To the reader: each result here is what a machine-learned model estimates the named functional would give, not a calculation or measurement. Some random noise has been added.

Surrogate r2SCAN+rVV10 predicts the work of separation for Au(111)/lithium niobate-type LiTaO3(10-10) with 2/3 ML of Cl between film and substrate (remark: this method failed a lab check: a work of adhesion's change between two substrates) to be about 0.9 J/m2.
The surrogate r2SCAN data give the relaxed film-substrate work of separation for Bi(0001) deposited over C at 12.2 atoms per nm² on Al-ended V2AlC(0001) (211 MAX structure) (remark: not checked against measurements) as about 0.2 J/m².
In the surrogate r2SCAN description of the Mg(0001)/ZrC(001) (rock salt structure) boundary decorated with C at a dose of 1.3e15 cm^-2 (remark: not checked against measurements), the relaxed interfacial work of separation is 1.0 J/m2.
Next is Mo-ended Mo2B(001) (CuAl2 structure) coated with Sn(100), with 0.40 ML of H at the boundary (remark: not checked against measurements), where surrogate r2SCAN puts the work of adhesion (energy per area to part the interface into relaxed surfaces, leaving the impurity where the energy is lower) at 1.8 J/m2.
Surrogate r2SCAN+rVV10 relaxed work of separation for the Pd(111)/rock salt-type NbN(001) interface after the addition of H at a coverage of 0.27 ML (remark: this method has passed no lab check, and failed one on pairs that react): about 2.51 J/m2.
Here the relaxed separation energy per unit area for a film of Sb(0001) on Hf-ended aluminium diboride-type HfB2(0001) with 5.9 atoms of C per square nanometre at the interface (remark: not checked against measurements) is given by surrogate r2SCAN as 1.40 J/m².
Evaluating the work of adhesion (energy per area to part the interface into relaxed surfaces, leaving the impurity where the energy is lower) for the NiAl(110)-on-TaB(111) (CrB structure) interface carrying a sheet density of 1.2e15 P atoms per cm² (remark: not checked against measurements) with surrogate r2SCAN gives 1.07 J/m².
The surrogate r2SCAN+rVV10 prediction for the impurity-modified work of separation of MgAl2O4(001) (spinel structure) coated with Ag(111), with an amount of Cl equivalent to 0.82 ML at the boundary (remark: this method failed a lab check: a work of adhesion's change between two substrates) is 0.14 J/m².
The surrogate r2SCAN+rVV10 prediction for the relaxed work of adhesion of the Pt(111)-on-B-ended ReB2(0001) (rhenium diboride structure) interface carrying Cl at an areal density of 11.8 nm^-2 (remark: this method has passed no lab check, and failed one on pairs that react) is 1.6 J/m2.
Within the surrogate r2SCAN+rVV10 approximation, the work of separation (relaxed, with the impurity staying on whichever surface gives the lower energy) for Cr(110) deposited over Si at an areal density of 7.3 nm^-2 on NbN(110) (rock salt structure) (remark: this method has passed no lab check, and failed one on pairs that react) takes the value 2.86 J/m².
For a layer of Pt(111) on a substrate of IrO2(110) (rutile structure) with 8.8 atoms of O per square nanometre sandwiched between them (remark: this method has passed no lab check, and failed one on pairs that react), the work of separation expected from surrogate r2SCAN+rVV10 is 2.05 J/m².
Next is the Ru(0001)/Ta2C(01-12) (anti-CdI2 structure) interface with 0.50 ML of Cr (remark: not checked against measurements), where surrogate r2SCAN puts the relaxed separation work at about 4.91 J/m².
Estimated relaxed work of separation for TiSi-ended Mn5Si3-type Ti5Si3(0001) covered first with Cr at 1/4 monolayer coverage and then with Al(111) (remark: not checked against measurements) (surrogate r2SCAN): about 2.7 J/m2.
